Properties predicted by machine learning for materials that may not exist:

[ML-r²SCAN] Cu6SiF12 [R-3]: bulk over shear modulus = 4.86
[ML-r²SCAN] orthorhombic YMg7Zr5Co6Ni6 [Immm]: interband ε2 (1.5 eV) = 30.4
[ML-r2SCAN+rVV10] monoclinic Sb14H9ClP2 [P21]: distance to the next conduction band = 0.06 eV
[ML-r²SCAN] orthorhombic Al3Ru13 [Amm2]: largest atomic moment = 0.52 μB
[ML-r2SCAN+rVV10] Cs4BrClF2 [Imma]: electron density of states mass = 0.45 m_e
[ML-r²SCAN] cubic Ga2(CO3)3 [I213]: electron density of states mass = 0.70 m_e
[ML-r²SCAN] triclinic Ca2Ni3RuAl4 [P-1]: spin polarisation at Fermi level = 2 %
[ML-r²SCAN] orthorhombic RbBa5La2Ta4Nb6O30 [Pmmn]: states at Fermi level = 0.172 per eV per atom
[ML-r2SCAN shifted to the HSE06 gap] orthorhombic SrFe2O4 [Ama2]: refractive index at 589 nm (along c) = 1.98
[ML-r2SCAN+rVV10 shifted to the HSE06 gap] orthorhombic BiInSe3 [Cmc21]: direct absorption at 589 nm = 3.5 per μm
[ML-r2SCAN+rVV10 shifted to the HSE06 gap] monoclinic Cs2CdCu2Cl6 [C2/m]: refractive index at long wavelengths = 1.81
[ML-r²SCAN] tetragonal IrPtSn2 [I4/mmm]: absorption of a small sphere in water (400 to 700 nm) = 15.7 μm²/μm³
[ML-r2SCAN with HSE06 band edges] orthorhombic SrLaGa3Te7 [Cmm2], v_{Ga}, at the chemical potential limit most favorable to the defect (remark: further charges may be stable): formation energy with Fermi level at valence band top (charge +2) = 1.31 eV
[ML-r²SCAN] Ta2Pt [Fmmm]: interband ε2 (0.75 eV) = 37.1
[ML-r²SCAN] orthorhombic TaPO5 [Cmce]: zero point energy = 90 meV/atom
[ML-r2SCAN+U] orthorhombic Fr2VSbF8 [Pna21]: largest spin moment within a sphere = 1.53 μB